At the ML-r2SCAN+rVV10 level, the LiAlP2S6 homobilayer (remark: this method failed a lab check) shows an interlayer separation energy of 0.230 J m⁻².
According to ML-r²SCAN, MgAu3 in Immm has a B0 of 125 GPa.